Predictions of a model fitted to DFT for materials that may not exist (not first-principles results).

P-3m1 Co2AlSi2(0001) on P4/nmm PrOI(001) / ML-r2SCAN+rVV10 / interfacial dipole energy 0.5 eV
Fm-3m Xe(100) on Fm-3m NaI(100) / ML-r2SCAN+rVV10 / interfacial dipole energy -0.1 eV
cubic Si(110) covered by rhombohedral NiS(11-20), coincidence cell 4 / ML-r2SCAN+rVV10 / interfacial dipole energy 0.7 eV
orthorhombic As2O5(101) covered by antifluorite Li2O(111) / ML-r2SCAN+rVV10 / interfacial dipole energy -2.3 eV